Output of a DFT surrogate for materials that may not exist (not first-principles results):

Au4 Be2 La2 Pd1 Si1 [P-4m2, no. 115]
functional: ML-r2SCAN
maximum Drude plasma frequency: 4.84 eV

Fe3 Ni1 Sb3 Te1 [R3m, no. 160]
functional: ML-r2SCAN
maximum Drude plasma frequency: 2.74 eV

P2 Pd1 Zn1 [Pca21, no. 29]
functional: ML-r2SCAN
maximum Drude plasma frequency: 3.09 eV

Au1 Pt1 W1 Zn3 Zr3 [P-6, no. 174]
functional: ML-r2SCAN
maximum Drude plasma frequency: 4.07 eV

Ni3 S2 Te2 V1 [Cmm2, no. 35]
functional: ML-r2SCAN
maximum Drude plasma frequency: 2.43 eV

Cu6 F12 Zn1 [R-3, no. 148]
functional: ML-r2SCAN
maximum Drude plasma frequency: 0.68 eV

MgZnAl [Pnma]
functional: ML-r2SCAN
maximum Drude plasma frequency: 6.94 eV

PdVB [Fdd2]
functional: ML-r2SCAN
maximum Drude plasma frequency: 3.07 eV

Al2 Ca1 Hf1 Li2 Sr2 [Cm, no. 8]
functional: ML-r2SCAN
maximum Drude plasma frequency: 2.28 eV

Ba2CuAs2 [C2/m]
functional: ML-r²SCAN+rVV10
maximum Drude plasma frequency: 0.53 eV

Al4 Ba2 Lu1 [I4/mmm, no. 139]
functional: ML-r2SCAN
maximum Drude plasma frequency: 3.33 eV

La3Zn8In3 [Immm]
functional: ML-r2SCAN
maximum Drude plasma frequency: 3.88 eV

Sc2TiCu [P4/mmm]
functional: ML-r2SCAN
maximum Drude plasma frequency: 3.01 eV

Au1 Mg1 Sb1 [P63/mmc, no. 194]
functional: ML-r²SCAN+rVV10
maximum Drude plasma frequency: 3.89 eV

Ag1 La2 Zn3 [Fmmm, no. 69]
functional: ML-r2SCAN
maximum Drude plasma frequency: 3.84 eV

In2 Pd2 Rh5 Si3 Zr3 [P1, no. 1]
functional: ML-r2SCAN
maximum Drude plasma frequency: 3.27 eV

As4 La3 Si1 [P2/c, no. 13]
functional: ML-r²SCAN+rVV10
maximum Drude plasma frequency: 3.06 eV

PdGeSb [P21/c]
functional: ML-r²SCAN+rVV10
maximum Drude plasma frequency: 2.52 eV

Co5 S1 Te2 [I4/mmm, no. 139]
functional: ML-r²SCAN+rVV10
maximum Drude plasma frequency: 3.34 eV

Al3 Au3 Ir16 Ti5 [P1, no. 1]
functional: ML-r2SCAN
maximum Drude plasma frequency: 3.09 eV

Ir1 Mg6 Pd2 [Immm, no. 71]
functional: ML-r2SCAN
maximum Drude plasma frequency: 4.44 eV

Dy2 Ge2 Hg1 [R3m, no. 160]
functional: ML-r2SCAN
maximum Drude plasma frequency: 1.84 eV

As26 Ca9 Sc6 Sn6 Ti3 [C2/m, no. 12]
functional: ML-r2SCAN
maximum Drude plasma frequency: 3.11 eV

Hf2MgRh4Zn [Pmma]
functional: ML-r2SCAN
maximum Drude plasma frequency: 3.13 eV